Values estimated by a neural network for known or invented materials (not first-principles results):

crystal & space group & system & method & remark & acceptor ionization energy (0/−) [eV] \\
\hline
cubic MgSe2 & Pa-3 & O incorporated on the Se sublattice & ML-HSE06 hybrid DFT & further charges may be stable & 1.19 \\
c-BN & - & interstitial N & ML-r2SCAN with HSE06 band edges & further charges may be stable & 3.23 \\
Se8O15 & C2 & O vacancy & ML-DD-RSH-CAM & further charges may be stable & 3.66 \\
tetragonal BiVO4 & I41/amd & vanadium antisite on the Bi site & ML-r2SCAN with HSE06 band edges & further charges may be stable & 2.92 \\